Estimates, from a fitted model

For each compound: ML-estimated elastic stiffness constant C44 [gigapascals]; ML-estimated point of fusion [K]
Ca2BaF6 is 30 1490
Mn3In is 50 1328
F2 is 1.7 78.0
BaAg0.42Ga3.58 is 38 1060
MgN2 is 16 1180
ordered K1.5Li0.5CrO4 is 13 989
HoFe2B2C (space group I4/mmm) is 68 1976
Cu0.99Au0.01 is 76 1327
Mo0.96W0.04N0.86 is 190 2104
Ce0.53Ho0.47 is 24 1159
Tb2Hf2Ti2O11 is 80 2159
Ta0.23Ni0.77 is 110 1759
LuNi2B2N (space group #139) is 71 1930
Sr(HO)2 is 12 1016
Ba2Au2O5 is 30 1529
TeF6 (space group Im-3m) is 4.9 249
Ni0.24Au0.76 is 58 1230
MoNbTa is 54 2570
Cs0.7K0.3O1.87 is 2.4 703
InTe3 is 13 793
ordered Cd0.8125Hg0.1875Te is 15 1194
LiCdF3 is 26 1099
Y0.84Zr0.16 is 25 1572
Mn0.94Fe0.06Si is 120 1518
TiV2 is 31 1729
Mg0.9Li0.1 is 19 826
TiFeAu is 73 1561
Fe0.19Ni0.81 is 130 1619
Co0.2Mn0.8Al2O4 is 130 2040
Ir0.4Ru0.6 is 190 2487
CoPdPt2 is 100 1653